formula; space group; system; functional; remark; result
Ta9Sn9Pt; #3; (11-1) facet; ML-r²SCAN+rVV10; -; work function Φ 4.4 eV
cubic NbN (100)/hexagonal CdS (0001)A interface; -; -; ML-r²SCAN+rVV10 with HSE06 band edges; this method failed a lab check; Ec − EF at the interface 0.1 eV
TiN (001)/Sc2Si2O7 (111); -; -; ML-r²SCAN+rVV10 with HSE06 band edges; -; Ec − EF at the interface 1.4 eV
ZnF2 (100) deposited on CuInO2 (01-12); -; -; ML-r²SCAN+rVV10; this method failed a lab check; work of separation 1.1 J/m2